Surrogate-model predictions

According to ML-estimated r2SCAN+rVV10, the cubic Li(110)/rhombohedral LiTaO<sub>3</sub>(11-20) interface (remark: this method failed a lab check: work of separation) has an ideal work of separation of 1.69 J/m².
According to ML-estimated r2SCAN+rVV10, the hexagonal Nb<sub>2</sub>AlC(0001)/hexagonal Y<sub>5</sub>Ge<sub>3</sub>(0001) interface has an ideal work of separation of 3.24 J/m².
At the ML-estimated r2SCAN+rVV10 level, a film of Ca(111) on MoO<sub>3</sub>(100) (remark: this method failed a lab check: a work of adhesion's change between two substrates) shows an ideal work of separation of 4.07 J/m².
According to ML-estimated r2SCAN+rVV10, the tetragonal TiSb<sub>2</sub>(110)/tetragonal TaO<sub>2</sub>(101) interface has an ideal work of separation of 1.92 J/m².
According to ML-estimated r2SCAN+rVV10, the tetragonal In(101)/TaN(10-10) [P-6m2] interface has an ideal work of separation of 1.08 J/m².
At the ML-estimated r2SCAN+rVV10 level, the orthorhombic Cu<sub>3</sub>Sn(100)/tetragonal TaP(001) interface shows an ideal work of separation of 3.72 J/m².
At the ML-estimated r2SCAN+rVV10 level, the orthorhombic Cs<sub>2</sub>Se<sub>3</sub>(010)/tetragonal BaTe<sub>3</sub>(001) interface shows an ideal work of separation of 0.27 J/m².
According to ML-estimated r2SCAN+rVV10, R-3m B13C2(0001) on Fm-3m Pt(100) has an ideal work of separation of 5.01 J/m².